Estimated by a model fitted to DFT

The +3 state of Sb interstitial in BeO (P63mc) (wurtzite) was studied in ML-predicted r2SCAN, where its activation energy for migration equals 2.77 eV.

Pt atom at an interstitial site carrying total charge +1 in hexagonal La2O3 was studied in ML-estimated HSE06, where its energy barrier for diffusion (excluding formation) equals 1.21 eV.

Within estimated HSE06, the first-neighbour pair formed by one Ta atom in place of a host Hf atom and a single As atom replacing Hf in Hf0.5Zr0.5O2 in hafnia's polar orthorhombic form, with Hf and Zr in alternate (001) planes (remark: shallow levels aren't counted) is found to have a transition level above valence band (0/-2) of 4.67 eV.

As atom at an interstitial site in the +2 charge state in zinc-blende ZnTe was studied in surrogate HSE06, where its migration barrier equals 0.7 eV.

Within ML-HSE06, C hopping via vacancies in GaAs (F-43m) (zinc-blende, on As's site, paired with a vacancy of As, charge 0) is found to have a hopping barrier for long-range diffusion of 2.65 eV.

Within ML-HSE06, the Mg_In-O_i pair in bixbyite In2O3 is found to have a binding energy when E_F lies at mid-gap of 0.86 eV.

Lu at a site normally held by La and the Sn-on-La substitution on neighbouring sites in rhombohedral LaAlO3 was studied in ML-HSE06, where its binding energy for all-neutral constituents equals 0.01 eV.

Within ML-HSE06, Pd on the Si sublattice paired with Sn at a site normally held by Si at nearest-neighbour distance in silicon (remark: shallow levels aren't counted) is found to have a transition level for +1/0 relative to the VBM of 0.36 eV.

Ga on Si's site next to interstitial N in 4H-SiC (P63mc) was studied in ML-estimated HSE06, where its binding energy (positive if they attract) (Ga_Si(-1) + N_i(+1) → Ga_Si–N_i(0)) equals 0.85 eV.

Within ML-estimated HSE06, Li on the Al sublattice in the first coordination shell of Sb occupying one Al site in wurtzite AlN (P63mc) is found to have an energy gain upon Li_Al(-1) + Sb_Al(+2) → Li_Al–Sb_Al(+1) of 1.38 eV.

The O interstitial in the first coordination shell of La substituting for Ga in crystalline InGaZnO4, with Ga and Zn ordered in rows was studied in ML-estimated HSE06, where its binding energy (positive if they attract) (between neutral defects) equals 0.27 eV.

A Be_Cd substitution next to substitutional Ga on the Cd sublattice in zinc-blende CdTe (F-43m) was studied in ML-estimated HSE06, where its neutral binding energy equals 0.04 eV.

Within ML-predicted r2SCAN, Re_Ge bound to a nearest-neighbour Ge vacancy [-1] in germanium is found to have a migration barrier of 1.83 eV.

Within estimated HSE06, the 1NN complex of Zr at a site normally held by In with a single Fe atom replacing In in CuAu-I ordered InGaAs2 (an ordered alloy) is found to have a complex binding energy, Fe_In(-1) + Zr_In(+1) → Fe_In–Zr_In(0) of 0.32 eV.

Lu on Cu's site next to interstitial Fe in cuprite Cu2O was studied in ML-estimated HSE06, where its stabilization energy of the pair in Lu_Cu(+1) + Fe_i(+1) → Lu_Cu–Fe_i(+2) equals -0.12 eV.

The Re_Sc-Cu_i pair in C-type Sc2O3 was studied in ML-predicted HSE06 (remark: shallow levels aren't counted), where its transition level above valence band (+5/+4) equals 0.97 eV.

Within estimated r2SCAN, the 0 state of Sb_int in HfSiO4 (I41/amd) (zircon-type) is found to have a hopping barrier for long-range diffusion of 0.45 eV.

Within estimated HSE06, F on O's site next to interstitial Cr in ZrSiO4 (I41/amd) is found to have an energy gain upon F_O(+1) + Cr_i(+3) → F_O–Cr_i(+4) of -1.05 eV.

Within ML-HSE06, Se on the O sublattice and C on the Si sublattice on neighbouring sites in α-quartz SiO2 is found to have a binding energy (positive if they attract) (C_Si(0) + Se_O(0) → C_Si–Se_O(0)) of 1.14 eV.

Within surrogate HSE06, an interstitial Na atom with Si substituting for Hf as its nearest neighbour in monoclinic HfO2 (remark: shallow levels aren't counted) is found to have a transition level above valence band (+1/0) of 4.51 eV.

The Mn_Ga-Sr_Ga pair in beta-Ga2O3 was studied in ML-estimated HSE06 (remark: shallow levels aren't counted), where its thermodynamic charge transition level (-1/-2) from the valence band equals 3.39 eV.

Within ML-estimated HSE06, tin on the zirconium site paired with a strontium atom occupying a zirconium site in monoclinic ZrO2 is found to have an energy gain upon Sn_Zr(0) + Sr_Zr(-2) → Sn_Zr–Sr_Zr(-2) of 0.24 eV.

Within ML-r2SCAN, Te_int [+2] in rock-salt MgO is found to have a migration energy of 1.86 eV.

Within ML-HSE06, a P_W substitution beside boron in place of one tungsten atom in bulk 2H-WSe2 is found to have a reaction energy gain for B_W(-1) + P_W(0) → B_W–P_W(-1) of 0.44 eV.

A complex of C in place of one S atom and a S_Zn substitution in zinc-blende ZnS was studied in ML-estimated HSE06, where its energy released by the reaction C_S(-2) + S_Zn(0) → C_S–S_Zn(-2) equals 0.93 eV.

Within surrogate HSE06, the interstitial Fe atom in charge state 0 in GeO2 (P42/mnm) (rutile) is found to have a hopping barrier for long-range diffusion of 0.36 eV.

Within ML-estimated r2SCAN, interstitial P diffusion in ZnSe (F-43m) (zinc-blende, charge -1) is found to have a long-range migration barrier of 0.93 eV.

Within ML-HSE06, a nearest-neighbor pair of a K interstitial and Ti replacing a Sr atom in tetragonal SrTiO3 is found to have a binding energy with the Fermi level at the host's own trapped hole's level of 0.22 eV.

Within estimated HSE06, the -4 state of the Cd_Y-V_Y pair in Y2O3 (bixbyite) is found to have a rate-limiting migration barrier of 2.41 eV.

Within ML-predicted HSE06, a single W atom replacing Ga and one Ca atom in place of a host Ga atom on neighbouring sites in wurtzite GaN is found to have a binding energy (positive if they attract) (Fermi level at the valence band's top) of 1.08 eV.

Within ML-predicted r2SCAN, the Sb interstitial in charge state +3 in Si3N4 (β-phase) is found to have a migration barrier of 0.36 eV.

Within surrogate HSE06, a single P atom replacing Si immediately neighbouring a single S atom replacing N in orthorhombic Si2N2O (remark: shallow levels aren't counted) is found to have a +2/0 thermodynamic level below the CBM of 3.53 eV.